Every entry in this file is a machine-learned estimate of what the listed functional would return, not a calculated or measured result. Some random noise has been added.

The entry for the HfSn/Ge(100) heterointerface hosting one B atom in place of a host Ge atom (remark: an idealized interface) records the ML-DFT-r2SCAN dopant segregation energy (best interface site relative to the semiconductor interior, negative if the interface is preferred) as -1.14 eV.
System: Co at an interstitial site where LaSi2 (ThSi2 type) meets SiGe(110) (remark: an idealized interface); functional: ML-DFT-r2SCAN; best-site segregation energy (interface minus semiconductor interior): -2.0 eV.
We report the ML-DFT-r2SCAN best-site segregation energy for F at an interstitial site at the Ge(111) face beneath a layer of TaN (remark: an idealized interface) as -0.61 eV.
For Hf at an interstitial site in the interfacial region of Er3Si5 (AlB2 type with ordered vacancies)/Ge(100) (remark: an idealized interface), the interfacial segregation energy expected from ML-DFT-r2SCAN is -2.1 eV.
The entry for S substituting for Si located at the Si(100)/Ti5Sn3 (relaxed from COD 1541129) boundary (remark: an idealized interface) records the ML-DFT-r2SCAN segregation energy per dopant atom as about -2.86 eV.
For the interface segregation energy for N at a site normally held by Ge placed at the V-on-Ge(100) interface (remark: an idealized interface), the ML-DFT-r2SCAN value is -4.31 eV.
Within the ML-DFT-r2SCAN approximation, the minimum segregation energy (interface minus semiconductor interior, at the most favourable site) for one Co atom in an interstitial position at the interface of HfSi2 on SiGe(100) (remark: an idealized interface) takes the value about -2.9 eV.
When a single Mo interstitial at the interface that Si(100) forms with Eu (remark: an idealized interface) is treated with ML-DFT-r2SCAN, the dopant segregation energy (positive if the dopant prefers the semiconductor interior to every interface site) is -5.7 eV.
For Te on the Si sublattice placed at the TaB2 (AlB2 type)-on-Si(110) interface (remark: an idealized interface), ML-DFT-r2SCAN gives the segregation energy (negative when the best interface site is more stable than a site inside the semiconductor) as -2.7 eV.
